# A fitted model's guesses for known or invented materials (not calculations)

When the gallium phosphide/InAsP (62.5% P) heterojunction on AlP0.75Sb0.25(001) is calculated with ML-HSE06 + SOC (remark: this method failed a lab check), the CBM of InAs0.375P0.625 relative to GaP is -0.34 eV.
We ran ML-r2SCAN with HSE06 band edges on Nb_U in K2UO4 (potassium uranium oxide) (I4/mmm) (remark: further charges may be stable) and found that its trap level Et − Ev (-/0) is 1.58 eV.
We ran ML-r²SCAN on AgCuHgGaS4 (I-4) and found that its ΔHf is -0.42 eV per atom.
When BaHfNi2 (C2/m) is calculated with ML-r²SCAN, the G-modulus is 18.4 GPa.
When Cu_i in Y2(CN2)3 (C2/m) is calculated with ML-r2SCAN with HSE06 band edges (remark: further charges may be stable), the trap level Et − Ev (0/+) is 2.75 eV.
We ran ML-r²SCAN on the Ca-La-Ir-Zn compound CaLaIrZn (Amm2) and found that its predicted energy gap is 0.00 eV.
We ran ML-r2SCAN+U on Sr7Pd8FeO16 (strontium palladium iron oxide) (Fmm2) and found that its G-modulus is 44.4 GPa.
We ran ML-r²SCAN on the Ba-Rh-Pt-In compound Ba8RhPt2In (P3m1) and found that its incompressibility is 15.4 GPa.
We ran ML-r2SCAN+rVV10 on AgUO2(SbO4) (P-1) and found that its G-modulus is 25.0 GPa.
When amorphous Se46Sb37Te17 is calculated with ML-r2SCAN with HSE06's shift (remark: a learned potential made the glass; this method failed a lab check), the predicted Tauc gap is 1.09 eV.
When the La-Al-Zn-Ni compound LaAlZn5Ni7 (R-3m) is calculated with ML-r²SCAN, the ΔHf is -0.31 eV per atom.
When the Ti-Zn-Ni compound TiZnNi2 (P4/mmm) is calculated with ML-r²SCAN, the incompressibility is 168 GPa.